Task: estimate the ML-r2SCAN result for Zr2InBi2(210) surface (P4/mbm).
Answer: HCOO adsorption energy (r2SCAN) -3.06 eV

Q: What does ML-RPBE give for SrNi2Sn2(010) surface (Fddd)?
A: The ΔE_N (RPBE) is 0.31 eV.